Machine-learning estimates, not calculations

Formula; Space group; Case; Theory; Remark; Result
alpha-quartz SiO₂; -; Si vacancy defect neighboring a P dopant on an O site (VSi–PO); surrogate DFT-HSE06; shallow levels aren't counted; (0/-1) defect level above the top of the valence band 4.26 eV
HfO₂; Pca2₁; Na interstitial neighboring a Cd dopant on a Hf site (Naᵢ–Cd_Hf); ML-estimated DFT-HSE06; shallow levels aren't counted; (-1/-3) defect level above the top of the valence band 5.9 eV